Estimated by a model fitted to DFT

zinc-blende GaP (F-43m), K_Ga substitution paired with a hydrogen atom at an interstitial site by ML-predicted HSE06 (remark: shallow levels aren't counted) → energy of the +1/0 transition below the conduction band bottom 1.94 eV
α-quartz SiO2, interstitial Cu and Mg occupying one Si site side by side by surrogate HSE06 → complex binding energy, Mg_Si(0) + Cu_i(+1) → Mg_Si–Cu_i(+1) 2.98 eV
zinc-blende AlAs (F-43m), Ca-on-Al substitution paired with S occupying one As site at nearest-neighbour distance by ML-HSE06 → binding energy of the 0 complex 0.95 eV
zinc-blende SiGe, substitutional Ga on the Si site adjacent to Cr occupying one Si site, an ordered alloy by ML-estimated HSE06 (remark: shallow levels aren't counted) → energy of the 0/-1 transition above the valence band top 0.34 eV
wurtzite GaN, complex of substitutional Re on the Ga sublattice and interstitial Cu by ML-predicted HSE06 → binding energy for Re_Ga(-1) + Cu_i(+1) → Re_Ga–Cu_i(0) 1.3 eV
rhombohedral LiTaO3, S_O–V_O pair in charge state 0 by ML-estimated r2SCAN → migration barrier 3.44 eV
zinc-blende GaAs, Cu_Ga substitution next to a Na interstitial by ML-HSE06 → pair binding energy at total charge 0 0.52 eV
litharge-type SnO, Zn on Sn's site next to interstitial Cl by ML-predicted HSE06 (remark: shallow levels aren't counted) → distance of the 0/-1 level below the conduction band 0.26 eV